Learned estimates of DFT results (not simulated directly)

Within ML-r2SCAN meta-GGA, AsGaSO6 [P-31c] (remark: without LO-TO splitting) is found to have a highest Γ-point phonon frequency of 1008 cm⁻¹.
OsW2Te4 [C2/m] was studied in ML-r2SCAN meta-GGA (remark: without LO-TO splitting), where its highest Γ-point phonon frequency equals 228 cm⁻¹.
U2VSe4 [P-3m1] was studied in ML-r²SCAN+rVV10 (remark: without LO-TO splitting), where its highest Γ-point phonon frequency equals 213 cm⁻¹.
Within ML-r²SCANh, Rb3AgSn2O6 [C2/m] (remark: without LO-TO splitting) is found to have a highest Γ-point phonon frequency of 569 cm⁻¹.
LaSiBO5 [P31] was studied in ML-r2SCAN meta-GGA (remark: without LO-TO splitting), where its highest Γ-point phonon frequency equals 1158 cm⁻¹.
Within ML-r2SCAN meta-GGA, Sr3InP3 [Pnma] (remark: without LO-TO splitting) is found to have a highest Γ-point phonon frequency of 300 cm⁻¹.
Within ML-r2SCAN meta-GGA, HfIn2GeTe3Se3 [Pmm2] (remark: without LO-TO splitting) is found to have a highest Γ-point phonon frequency of 223 cm⁻¹.
CaFeF5 [P21/c] was studied in ML-r²SCAN+U (remark: without LO-TO splitting), where its highest Γ-point phonon frequency equals 602 cm⁻¹.
Al2PO5 [C2/c] was studied in ML-r2SCAN meta-GGA (remark: without LO-TO splitting), where its highest Γ-point phonon frequency equals 1091 cm⁻¹.
Within ML-HSE06 hybrid DFT, LaSbO4 [P2/c] (remark: without LO-TO splitting) is found to have a highest Γ-point phonon frequency of 741 cm⁻¹.
CaCu2ZrO4 [Pbcm] was studied in ML-PBE0 (remark: without LO-TO splitting), where its highest Γ-point phonon frequency equals 762 cm⁻¹.
Sb2O3 [P21/c] was studied in ML-r²SCAN+D4 (remark: without LO-TO splitting), where its highest Γ-point phonon frequency equals 730 cm⁻¹.
Within ML-r2SCAN meta-GGA, Cu2RhO4 [Imm2] (remark: without LO-TO splitting) is found to have a highest Γ-point phonon frequency of 638 cm⁻¹.
La3InMo2O12 [C2/c] was studied in ML-r2SCAN meta-GGA (remark: without LO-TO splitting), where its highest Γ-point phonon frequency equals 876 cm⁻¹.
MgRuTeO6 [P-1] was studied in ML-r²SCAN+U (remark: without LO-TO splitting), where its highest Γ-point phonon frequency equals 740 cm⁻¹.
V2O5 [P4/n] was studied in ML-HSEsol (remark: without LO-TO splitting), where its highest Γ-point phonon frequency equals 1082 cm⁻¹.